Surrogate-model predictions for known or invented materials

ML-HSE06 + spin-orbit coupling run on In0.9375Al0.0625As0.6875Sb0.3125/In0.8125Ga0.1875As heterostructure, coherently strained to (001)-oriented AlAs0.0625Sb0.9375 (remark: this method failed a lab check) finished: electron barrier from the first layer into the second = -0.18 eV
ML-HSE06 + spin-orbit coupling run on GaSb/In0.375Al0.625Sb heterostructure, coherently strained to (001)-oriented In0.25Al0.75Sb (remark: this method failed a lab check) finished: electron barrier from the first layer into the second = 0.66 eV